Every entry in this file is a machine-learned estimate of what the listed functional would return, not a calculated or measured result. Some random noise has been added.

According to ML-r2SCAN+rVV10, the relaxed interfacial work of separation for W (110) on Y2SiO5 (-111) with an amount of Al equivalent to 3/4 ML between them (remark: this method failed a lab check: a work of adhesion's change between two substrates) equals 1.8 J/m^2.
For the work of separation for Cu (111) bonded to BaO-terminated BaZrO3 (001) with F at 7.6 atoms per nm² in between (remark: this method failed a lab check: a work of adhesion's change between two substrates), the ML-r2SCAN+rVV10 value is about 0.86 J/m^2.
[ML-r²SCAN] The relaxed work of separation (cost per unit area of detaching the film, with the impurity on the more favourable face) for an interface holding 5.7e14 atoms/cm² of F between Sr (111) and Al-terminated Ti2AlC (0001) (remark: not checked against measurements) is 1.1 J/m^2.
Going by ML-r²SCAN, the relaxed work of adhesion for Rh (111) bonded to PtSi (011) with 3.9 atoms of F per square nanometre in between (remark: not checked against measurements) should be 1.07 J/m^2.
For the NiAl (110)/ε-TaN-type TaN (11-20) interface with 9.6 atoms/nm² of Zr (remark: this method has passed no lab check, and failed one on pairs that react), the ML-r2SCAN+rVV10 interfacial work of separation is about 3.55 J/m^2.
For the Rh (001)/CaTiO3 (100) stack with Mg impurities at 1.4e15 cm⁻² between the layers (remark: this method failed a lab check: a work of adhesion's change between two substrates), we find the ML-r2SCAN+rVV10 film-substrate work of separation (including relaxation, with the impurity remaining on the surface where it is more stable) to be about 1.6 J/m^2.
Evaluating the relaxed work of adhesion for the Sn (100)/HfSi2 (111) interface with 7.0e14 atoms/cm² of O (remark: this method has passed no lab check, and failed one on pairs that react) with ML-r2SCAN+rVV10 gives 0.6 J/m^2.
